Please note that all values here are machine-learned estimates of the indicated method's results, not actual calculations or measurements. Some random noise has been added.

With estimated DFT-HSE06, the association energy (positive means attraction) for neutral pair from neutral constituents for the Cu_Ga-Naᵢ associate in gallium mononitride (GaN) is 3.5 eV.
This section concerns the Al-Au pair (Al_{Ca}–Auᵢ) in calcium difluoride (CaF₂) (Fm3̄m), whose E_bind (neutral pair from neutral constituents, positive = bound) in estimated DFT-HSE06 is about 5.2 eV.
For the Ti(0001)/WC-terminated ζ-Fe2N-type W2C(110) interface with a sheet density of 5.0e14 boron atoms per cm² (remark: not checked against measurements), the relaxed separation energy per unit area at the estimated DFT-r2SCAN level of theory is 5.0 J/m².
Note on an extra oxygen atom between lattice sites at the interface between LaZn5 and Ge(001) (remark: an idealized interface): interface segregation energy (lowest-energy interface site minus semiconductor bulk site) with estimated DFT-r2SCAN is -1.62 eV.
What does estimated DFT-r2SCAN give for the relaxed film-substrate work of separation of a layer of Ga(010) on a substrate of FeSi-type CoSi(001) with 1.38 ML of chlorine sandwiched between them (remark: not checked against measurements)? about 0.6 J/m².
For Au(001)/Fe2P-type Pd2Si(11-21) with 7.5e14 atoms/cm² of manganese between film and substrate (remark: this method has passed no lab check, and failed one on pairs that react), the estimated r²SCAN+rVV10 interfacial work of separation is about 3.33 J/m².
